ML estimates for known or invented materials (not simulated directly)

We ran ML-r2SCAN meta-GGA on Sc2SbO4(AsO4) [I-4m2] and found that its highest piezoelectric harvester figure of merit is 1.15 GPa.

When Sc4SnSe8 (scandium tin selenide) [F-43m] is calculated with ML-r2SCAN and PBEsol+U, the highest piezoelectric harvester figure of merit is 0.17 GPa.

When ZnLaON [Pmc2_1] is calculated with ML-r2SCAN meta-GGA, the highest piezoelectric harvester figure of merit is 9.75 GPa.

When NaBaIrH6 (sodium barium iridium hydride) [F-43m] is calculated with ML-r2SCAN meta-GGA, the highest piezoelectric harvester figure of merit is 6.46 GPa.

We ran ML-r2SCAN meta-GGA on BaNa4GaNO5 [P1] and found that its highest piezoelectric harvester figure of merit is 2.02 GPa.

When HgAl2Te2Se2 [P1] is calculated with ML-r2SCAN+rVV10 and r2SCAN, the highest piezoelectric harvester figure of merit is 0.82 GPa.

We ran ML-r2SCAN meta-GGA on Y3MgAlS7 (yttrium magnesium aluminum sulfide) [P6_3] and found that its highest piezoelectric harvester figure of merit is 1.00 GPa.

When Ba3Ta6Si4O26 [P-62m] is calculated with ML-r2SCAN meta-GGA, the highest piezoelectric harvester figure of merit is 2.99 GPa.

When Li2SnPtN2O2 [Pmc2_1] is calculated with ML-r2SCAN meta-GGA, the highest piezoelectric harvester figure of merit is 5.79 GPa.

When B2TeS2 [I4_1md] is calculated with ML-r2SCAN meta-GGA, the highest piezoelectric harvester figure of merit is 0.58 GPa.

We ran ML-r2SCAN meta-GGA on SrAg2GeSeS3 [P1] and found that its highest piezoelectric harvester figure of merit is 1.06 GPa.

When CaRhFeNbO6 [Pc] is calculated with ML-r2SCAN+U and HSE06, the highest piezoelectric harvester figure of merit is 3.19 GPa.

When Y2TlRuIO9 [P4mm] is calculated with ML-r2SCAN meta-GGA, the highest piezoelectric harvester figure of merit is 1.51 GPa.

We ran ML-r2SCAN+rVV10 and r2SCAN on YGeAsS [P3m1] and found that its highest piezoelectric harvester figure of merit is 0.97 GPa.

When BeMnAlTe3 (beryllium manganese aluminum telluride) [Cm] is calculated with ML-r2SCAN+rVV10 and PBEsol+U, the highest piezoelectric harvester figure of merit is 0.14 GPa.

We ran ML-r2SCAN meta-GGA on Ag2CdSiTeS3 [Cm] and found that its highest piezoelectric harvester figure of merit is 1.50 GPa.

We ran ML-r2SCAN meta-GGA on Sc2VO4(PO4) [I-4m2] and found that its highest piezoelectric harvester figure of merit is 1.44 GPa.

We ran ML-r2SCAN meta-GGA on Sr2Y2O5 (strontium yttrium oxide) [Ima2] and found that its highest piezoelectric harvester figure of merit is 3.69 GPa.

When PtCrSbO6 [P4_2nm] is calculated with ML-r2SCAN+U and PBEsol+U, the highest piezoelectric harvester figure of merit is 0.03 GPa.

When AlAs3(PO4)6 [R3] is calculated with ML-r2SCAN+U and HSE06, the highest piezoelectric harvester figure of merit is 1.66 GPa.

When EuMgGeS4 [Ama2] is calculated with ML-PBEsol+U, the highest piezoelectric harvester figure of merit is 1.50 GPa.

We ran ML-r2SCAN meta-GGA on LaScO3 (lanthanum scandium oxide) [C2] and found that its highest piezoelectric harvester figure of merit is 0.94 GPa.

We ran ML-r2SCAN meta-GGA on MgO2 (magnesium oxide) [Pna2_1] and found that its highest piezoelectric harvester figure of merit is 1.35 GPa.

We ran ML-r2SCAN meta-GGA on InGeF7 [P2_1] and found that its highest piezoelectric harvester figure of merit is 0.94 GPa.